# Values estimated by a neural network for known or invented materials

When La2Si2O7 in P1 is calculated with ML-r2SCAN meta-GGA, the largest shear piezoelectric strain coefficient is 9 pC/N. When InSc(AsO₄)₂ in #119 is calculated with ML-r2SCAN+U and HSE06, the largest shear piezoelectric strain coefficient is 4 pC/N.